ML-r2SCAN gives HfMn2S3Se (space group P-1, triclinic) an average lattice thermal conductivity κL at 300 K without isotope scattering (Boltzmann transport equation, r2SCAN) of 1.81 W/mK. an ML model of the study of adsorption in HSE06 (starting from r²SCAN's structures) gives the (112) surface of AuNi6Sn (space group P4/mmm) a HSE06 adsorption energy of OH of -0.02 eV. ML-r2SCAN gives a (102)-oriented surface of Cu2SiTe4Zn (space group I-42m, tetragonal) an E_vac − E_VBM of 4.97 eV. ML-r²SCAN and HSE06 predicts that Ba2H8IrO8 (space group P2_1/c, monoclinic) has a static relative permittivity of 9.1.